crystal	symmetry	theory	luminous transmittance of a 10 nm thick film [%]
LaScSb	P4/nmm, no. 129	ML-r2SCAN+rVV10	40.6
ZrVPt6	P4/mmm	ML-r2SCAN meta-GGA	11.0
Sr3Pd2P4	C2/m, no. 12	ML-r2SCAN+rVV10	40.9
NbNi3SnAsS3	P63/mmc, no. 194	ML-r2SCAN meta-GGA	27.7
Al3SnO	Cmmm, no. 65	ML-r2SCAN+rVV10	13.9
HfNiLaGa	F-43m, no. 216	ML-r2SCAN meta-GGA	22.3
Hf4Ti4Ni5As5	Cmcm, no. 63	ML-r2SCAN meta-GGA	24.8
Y2NbFe6B6	P3m1, no. 156	ML-r2SCAN meta-GGA	23.7
TiMn2Al2V2Sn2Mo3	P4mm, no. 99	ML-r2SCAN meta-GGA	16.3
Hf10Al2Si3	Pm, no. 6	ML-r2SCAN meta-GGA	23.9
Ca3MnBi3Si2	P-62m, no. 189	ML-r2SCAN meta-GGA	26.1
Ca2GaGeN	P4/mmm, no. 123	ML-r2SCAN meta-GGA	29.9
ZrNiZnAl	F-43m, no. 216	ML-r2SCAN meta-GGA	29.4
LaY3Ag2	P-42m, no. 111	ML-r2SCAN meta-GGA	32.7
La2MgRu3Sb4	P-4m2, no. 115	ML-r2SCAN meta-GGA	35.9
Y8CuGa2	C2/m, no. 12	ML-r2SCAN meta-GGA	27.5